Rough figures, taken from calculations and perturbed at random.

Applied to single-layer Bi2Te3/V(100) (remark: the sheet didn't stay whole), approximate r²SCAN+rVV10 gives the energy per unit area to separate the interface into unrelaxed slabs as about 4.32 J m⁻².
Within the approximate r2SCAN meta-GGA approximation, the work per unit area to separate the interface without relaxation for crystalline MoC deposited on a-Al2O3, interfacial oxygen 2 nm⁻² (remark: a learned potential made the glass) takes the value about 2.16 J m⁻².
The energy per unit area to separate the interface into unrelaxed slabs obtained with approximate r²SCAN+rVV10 for single-layer HfSe2/RuAl(110) is 1.3 J m⁻².
Result for Zn3Ir deposited on a-SiO2 (remark: a learned potential made the glass), approximate r2SCAN meta-GGA level, work per unit area to separate the interface without relaxation: about 0.33 J m⁻².
With approximate r2SCAN meta-GGA, the work per unit area to separate the interface without relaxation for largely disordered AlZr deposited on a-Al2O3, interfacial oxygen 4.5 nm⁻² (remark: a learned potential made the glass) is 2.06 J m⁻².
Density functional theory with approximate r2SCAN meta-GGA puts the work per unit area to separate the interface without relaxation for HfTl deposited on a-SiO2 (remark: a learned potential made the glass) at 0.2 J m⁻².
The value we adopt for the approximate r2SCAN meta-GGA work per unit area to separate the interface without relaxation of largely disordered VZr deposited on a-Al2O3, interfacial oxygen 7 nm⁻² (remark: a learned potential made the glass) is 2.44 J m⁻².
For Al3Cd deposited on a-ZrO2 (remark: a learned potential made the glass), the work per unit area to separate the interface without relaxation at the approximate r2SCAN meta-GGA level of theory is about 1.65 J m⁻².
The entry for largely disordered LuRh deposited on a-HfO2, interfacial oxygen 4.5 nm⁻² (remark: a learned potential made the glass) records the approximate r2SCAN meta-GGA work per unit area to separate the interface without relaxation as about 3.92 J m⁻².
The value we adopt for the approximate r²SCAN+rVV10 energy per unit area to separate the interface into unrelaxed slabs of single-layer phosphorene/Ga(010) (remark: the sheet didn't stay whole) is 0.96 J m⁻².
For largely disordered Ni3Nb on amorphous HfO2 with 7 O/nm² between them (remark: a learned potential made the glass), the work per unit area to separate the interface without relaxation at the approximate r2SCAN meta-GGA level of theory is 3.78 J m⁻².
The energy per unit area to separate the interface into unrelaxed slabs that approximate r²SCAN+rVV10 assigns to monolayer α-In2Se3 (octahedral In down) on NbC(100) (remark: the sheet didn't stay whole) is about 1.32 J m⁻².
Question: For Fe3Ir deposited on a-SiO2 (remark: a learned potential made the glass), what is the work per unit area to separate the interface without relaxation in approximate r2SCAN meta-GGA? Answer: about 1.62 J m⁻².
The energy per unit area to separate the interface into unrelaxed slabs obtained with approximate r²SCAN+rVV10 for single-layer ZrSe2/NbS2 is 0.8 J m⁻².
